Mo (110)–InSe monolayer interface
functional: ML-r²SCAN+rVV10
energy per unit area to separate the interface into unrelaxed slabs: 4.13 J m-2

Ca3YPd4(321) in Im-3m
functional: ML-r2SCAN meta-GGA
surface formation energy: 0.93 J m-2

(H3O)Zn(H5O2)F5·2H2O in Pc
functional: ML-HSE06 hybrid DFT
estimated E_gap: 6.48 eV

ScAl3/InAlAs2 (110) stack
functional: ML-r²SCAN with HSE06 band edges
remark: this method failed a lab check
n-type Schottky barrier: 0.38 eV